| compound | space group | functional | remark | highest phonon wavenumber at q = 0 (without LO–TO splitting) [cm-1] |
|---|---|---|---|---|
| Sr3LiSbO6 | R-3c | ML-DFT-r2SCAN | without LO-TO splitting | 672 |
| Na2ZnF4 | Pnma | ML-DFT-r2SCAN | without LO-TO splitting | 515 |
| Th$_2$NaB$_3$N$_6$ | C2 | ML-r²SCAN+rVV10 | without LO-TO splitting | 1411 |
| ErRa$_2$O$_3$Cl | P4/nmm | ML-DFT-r2SCAN | without LO-TO splitting | 562 |
| Al$_4$CdP$_4$Se | R3 | ML-r²SCAN+rVV10 | without LO-TO splitting | 455 |
| MgBa$_3$Si$_2$O$_8$ | Cm | ML-DFT-r2SCAN | without LO-TO splitting | 961 |
| KLiAsO3F·H2O | P21/c | ML-DFT-r2SCAN | without LO-TO splitting | 3503 |
| C$_{24}$H$_{12}$B$_2$N$_4$S$_4$ | P$\bar{1}$ | ML-DFT-r2SCAN | without LO-TO splitting | 3108 |
| TlGaO2 | C2 | ML-DFT-r2SCAN | without LO-TO splitting | 727 |
| Mn$_2$SrC$_6$Se$_3$O$_{24}$ | Cc | ML-r²SCAN+U | without LO-TO splitting | 1524 |
| agricolaite (K$_4$UO$_{11}$C$_3$) | - | ML-DFT-r2SCAN | without LO-TO splitting | 1543 |
| CsP$_2$F | P4/mmm | ML-r²SCAN+rVV10 | without LO-TO splitting | 548 |
| V$_2$FeLi$_2$KO$_8$ | P$\bar{3}$ | ML-r²SCAN+U | without LO-TO splitting | 957 |
| caesium praseodymium sulfate | Pnna | ML-DFT-r2SCAN | without LO-TO splitting | 1242 |
| CsDyS$_2$O$_8$ | Pnna | ML-DFT-r2SCAN | without LO-TO splitting | 1258 |
| Ir$_2$Bi$_3$Ag$_2$O$_{10}$ | Amm2 | ML-DFT-r2SCAN | without LO-TO splitting | 666 |
| MoFe$_3$ | P4/mmm | ML-DFT-r2SCAN | without LO-TO splitting | 298 |
| CdNb2O3(PO4)2 | C2/c | ML-DFT-r2SCAN | without LO-TO splitting | 1162 |
| SiTc2B4Mo8Au | P3 | ML-DFT-r2SCAN | without LO-TO splitting | 606 |
| In$_3$Sr$_2$BS$_3$O$_5$ | C2/c | ML-DFT-r2SCAN | without LO-TO splitting | 1474 |
| Pd$_6$Sn$_4$Ag$_4$Ni$_2$Sr | Cmmm | ML-DFT-r2SCAN | without LO-TO splitting | 226 |
| Ce$_3$Rb$_2$O$_6$ | C2/m | ML-DFT-r2SCAN | without LO-TO splitting | 485 |
| CuEr3SiS7 | No. 173 | ML-DFT-r2SCAN | without LO-TO splitting | 557 |
| ordered K$_3$OCl$_{0.5}$Br$_{0.5}$ | P4/mmm | ML-r²SCAN+rVV10 | without LO-TO splitting | 333 |